Machine-learning estimates, not calculations

Fm-3m Co2MnSi(111)/Pm-3m TiRu(111) by ML-estimated r2SCAN+rVV10 -> work of separation (WoS) 4.45 J/m2
Fm-3m YSe(100)/Pm-3m MgAu(100) by ML-estimated r2SCAN+rVV10 -> work of separation (WoS) 1.48 J/m2
Pm-3n W(110) on P6/mmm TiB2(10-11) by ML-estimated r2SCAN+rVV10 -> work of separation (WoS) 4.45 J/m2
Tl(0001)/AlN(10−10) (wurtzite structure) interface by ML-estimated r2SCAN+rVV10 (remark: this method failed its lab check) -> interfacial cleavage energy 0.95 J/m2
P-62m Pd2Si(10-10) on P-4m2 AlInP2(100) [zincblende (110)] by ML-estimated r2SCAN+rVV10 (remark: this method failed a lab check: work of separation) -> work of separation (WoS) 1.92 J/m2
AgMg(110)/PdCoO2(01−12) (delafossite structure) interface by ML-estimated r2SCAN+rVV10 (remark: this method has passed no lab check, and failed one on pairs that react) -> interfacial cleavage energy 2.05 J/m2
In(101) on W2C(111) (ζ-Fe2N structure) by ML-estimated r2SCAN+rVV10 (remark: this method has passed no lab check, and failed one on pairs that react) -> interfacial cleavage energy 2.35 J/m2
R-3m BaGeF6(01-12)/Fm-3m SrCl2(110) by ML-estimated r2SCAN+rVV10 -> work of separation (WoS) 0.63 J/m2
Pm-3m FeNi3(111)/P63/mmc AuSn(0001) by ML-estimated r2SCAN+rVV10 -> work of separation (WoS) 2.74 J/m2
Sr(001) on HfSiO4(101) (zircon structure) by ML-estimated r2SCAN+rVV10 (remark: this method failed a lab check: a work of adhesion's change between two substrates) -> interfacial cleavage energy 1.43 J/m2
Pm-3n V3Sn(100) on I-4 ZnAl2Se4(100) by ML-estimated r2SCAN+rVV10 (remark: this method failed a lab check: work of separation) -> work of separation (WoS) 1.64 J/m2
Fm-3m SnF3(110)/P-4m2 InGaSb2(100) [zincblende (110)] by ML-estimated r2SCAN+rVV10 -> work of separation (WoS) 0.47 J/m2
Pm-3n Nb3Au(100)/Pa-3 PtP2(100) by ML-estimated r2SCAN+rVV10 (remark: this method failed a lab check: work of separation) -> work of separation (WoS) 3.27 J/m2
I4/mcm W5Si3(101)/I4/mmm NbPd3(112) by ML-estimated r2SCAN+rVV10 -> work of separation (WoS) 4.23 J/m2
P21/m Nb2Se3(10-1) on Fm-3m BaSe(100) by ML-estimated r2SCAN+rVV10 (remark: this method failed a lab check: work of separation) -> work of separation (WoS) 0.44 J/m2
Fd-3m MgCu2(111) on P63/mmc BN(0001) by ML-estimated r2SCAN+rVV10 (remark: this method failed a lab check: work of separation) -> work of separation (WoS) 0.59 J/m2
Fd-3m Co3O4(110)/Fd-3m Si(110) by ML-estimated r2SCAN+rVV10 -> work of separation (WoS) 3.31 J/m2
P42/mcm AgTaF6(001)/Fm-3m SnTe(100) by ML-estimated r2SCAN+rVV10 -> work of separation (WoS) 0.51 J/m2
P6/mmm CoSn(0001)/P63/mmc Na3Sb(0001) by ML-estimated r2SCAN+rVV10 (remark: this method failed a lab check: work of separation) -> work of separation (WoS) 1.12 J/m2
CuAu(101) on N-ended TaN(11−21) (ε-TaN structure) by ML-estimated r2SCAN+rVV10 (remark: this method has passed no lab check, and failed one on pairs that react) -> interfacial cleavage energy 2.17 J/m2
P6/mmm YSi2(10-11) on Pnma PtSi(101) by ML-estimated r2SCAN+rVV10 -> work of separation (WoS) 2.2 J/m2
Pnma Ni2Si(100)/Pnnm FeAs2(010) by ML-estimated r2SCAN+rVV10 (remark: this method failed a lab check: work of separation) -> work of separation (WoS) 2.42 J/m2
I41md NbAs(001)/Pm-3m PaIr3(100) by ML-estimated r2SCAN+rVV10 -> work of separation (WoS) 4.46 J/m2
P63/mmc CuScO2(11-20)/F-43m GaP(100) by ML-estimated r2SCAN+rVV10 -> work of separation (WoS) 1.37 J/m2
Cmce P(010) on 4H SiC(10-10) by ML-estimated r2SCAN+rVV10 -> work of separation (WoS) 1.37 J/m2
P4/mmm FePt(101)/I41/amd TbAsO4(100) by ML-estimated r2SCAN+rVV10 (remark: this method failed a lab check: work of separation) -> work of separation (WoS) 1.02 J/m2
Fm-3m LaH2(110)/C2/m Pt3Si(10-1) by ML-estimated r2SCAN+rVV10 -> work of separation (WoS) 2.45 J/m2
Zn(0001)/Ti-terminated PbTiO3(100) (tetragonal perovskite structure) interface by ML-estimated r2SCAN+rVV10 (remark: this method failed a lab check: a work of adhesion's change between two substrates) -> interfacial cleavage energy 0.69 J/m2
Sn(100) on In2O3(11−20) (corundum structure) by ML-estimated r2SCAN+rVV10 (remark: this method failed a lab check: a work of adhesion's change between two substrates) -> interfacial cleavage energy 0.92 J/m2
I41md NbP(001) on F-43m InSb(100) by ML-estimated r2SCAN+rVV10 (remark: this method failed a lab check: work of separation) -> work of separation (WoS) 2.96 J/m2
Cmcm ZrGe2(001)/P4/mmm NbRu(101) by ML-estimated r2SCAN+rVV10 -> work of separation (WoS) 3.75 J/m2
P4/nmm ZrSiS(001)/P63/mmc Nb2GaC(0001) by ML-estimated r2SCAN+rVV10 -> work of separation (WoS) 2.75 J/m2